Estimates, from a fitted model

For each compound: ML-estimated energy gap [eV]; ML-estimated volume per atom V₀ [Å³ per atom]; ML-estimated total thermal conductivity [W/(m K)]; ML-estimated high-frequency dielectric constant
Sr3PN: 1.3 25.3 2.1 7.3
CsLi2BiS3: 2.1 25.4 0.60 5.1
Cs2Zn2S3: 4.0 28.3 0.9 4.08
Ba3Y2(NbS4)4: 1.7 23.7 0.73 7.5
AlCuHg2O4: 1.8 13.54 2.9 5.5
NaBi3O5: 2.7 16.78 1.4 4.94
NaAg5S3: 1.2 20.1 0.30 7.3
Ge(WO3)2: 1.0 10.75 7.4 6.4